Estimates only: a machine-learned model predicted what each named method would give, and no value below is a calculation or measurement. Some random noise has been added.

Using ML-r2SCAN, we find that the dopant segregation energy (best interface site relative to the semiconductor interior, negative if the interface is preferred) for interstitial Na at the YGe (CrB type)/SiGe(001) interface (remark: an idealized interface) is about -0.9 eV.
Our ML-HSE06 estimate of the pair stabilization energy (energy saved by combining two neutral defects into a neutral complex) for Ga2O3 with the Cr interstitial sitting right next to a single Ni atom replacing Ga is about 3.6 eV.
Checked the ML-HSE06 neutral-pair binding energy (positive when the pair is more stable than its separate neutral parts) for a complex of interstitial Ag and vanadium at a site normally held by Si at nearest-neighbour separation in silicon and got 1.22 eV.
Applied to SiGe, ordered as zinc blende (the real alloy is random) containing Sr occupying one Si site and interstitial Ru as nearest neighbours, ML-HSE06 gives the pair stabilization energy (energy saved by combining two neutral defects into a neutral complex) as about 2.6 eV.
The entry for the V_Al defect paired with a single Se atom replacing O at nearest-neighbour distance in α-Al2O3 records the ML-HSE06 defect-pair binding energy (all species neutral, positive for attraction) as about 4.39 eV.
For the work of separation after relaxation for an overlayer of RuAl(110) on MnP-type NiGe(011) with H at 2.1 atoms per nm² at the buried interface (remark: not checked against measurements), the ML-r2SCAN value is about 2.42 J/m2.
For the 1NN complex of a single C adatom with Co occupying one Mo site in monolayer MoSe2 (remark: all defects neutral), the pairwise binding energy expected from ML-HSE06 is about 2.0 eV.
For reference, the ML-r2SCAN+rVV10 relaxed separation work (lower of the values for leaving the impurity on the film or on the substrate) for Ag(001) on HfC(001) (rock salt structure) with O at 2.8 atoms per nm² trapped beneath the film (remark: this method has passed no lab check, and failed one on pairs that react) is 1.1 J/m2.
In the ML-HSE06 description of the nearest-neighbour pair of a vacant Si site and a single Fe atom replacing Si in hafnon, HfSiO4, the defect-pair binding energy (all species neutral, positive for attraction) is about 0.5 eV.
Property: binding energy (separated minus paired, all defects neutral); system: the nearest-neighbour configuration of interstitial vanadium and the N_i defect in CaF2; ML-HSE06 value: 7.2 eV.
Here the relaxed interfacial work of separation for Nb-ended NbB2(0001) (aluminium diboride structure) covered first with 13.7 atoms/nm² of Cl and then with Al(111) (remark: not checked against measurements) is given by ML-r2SCAN as 0.89 J/m².
Property: sequential binding energy (energy with which the preformed neutral cluster holds one further neutral interstitial); system: the complex formed when Ru at an interstitial site joins a complex of one vacancy and two Ge on adjoining lattice sites in silicon; ML-HSE06 value: about 3.89 eV.
The ML-HSE06 number for the pair stabilization energy (energy saved by combining two neutral defects into a neutral complex) of As occupying one O site adjacent to O at an interstitial site in rutile TiO2 is about 2.4 eV.
Within the ML-HSE06 approximation, the pair binding energy (energy of the isolated neutral defects minus that of the neutral pair) for Cu substituting for C as a nearest neighbour of a single Zr interstitial in C takes the value 6.0 eV.
